Sr3Ca2Pd9Rh2 (space group P2/m) by ML-r2SCAN → bulk modulus 95 GPa